Estimates, from a fitted model

For each compound: ML-estimated Debye temperature [kelvins]; ML-estimated thermal conductivity k [W/m·K]; ML-estimated formation enthalpy [eV/atom]; ML-estimated bulk modulus K [GPa]
LuAl0.0313Ni0.68Si3.0987 470, 21, -0.57, 119
NiO7 320, 4.4, -0.16, 19.0
V6LaAl6 480, 5.2, -0.29, 122
Pd5OP 250, 23, -0.59, 165
MnSi0.9Ge0.1 [P2_13] 630, 6.1, -0.33, 162
La6Hf6Tb 170, 7.2, -0.07, 48.3
TlEr2 180, 7.9, -0.43, 62
TaSe1.64Te0.36 [R3m] 180, 4.7, -0.83, 48.9